{"compound": "ZrSi₂N₄", "space_group": "No. 169", "method": "an ML model of a calculation of effective masses (r2SCAN on HSE06+D3's structure, without spin-orbit coupling)", "⟨m_h*⟩ [m0]": 2.05}
{"compound": "NaHfMoO4(SeO4)", "space_group": "I-4", "method": "ML-DFT (r2SCAN)", "effective mass of holes [m0]": 7.2}
{"compound": "Th₃Pt₄Sb₄ (thorium platinum antimonide)", "space_group": "No. 215", "method": "ML-DFT (r2SCAN)", "effective mass of holes [m0]": 0.70}
{"compound": "Ra₂YNpO₆ (radium yttrium neptunium oxide)", "space_group": "No. 156", "method": "ML-DFT (r2SCAN)", "effective mass of holes [m0]": 10.4}